# Machine-learning estimates

With ML-r2SCAN+rVV10 with HSE06 band edges, we obtain for the hexagonal aluminum nitride (10-10)/tetragonal tin monoxide (001) heterointerface a valence offset (film less substrate) of -2.1 eV.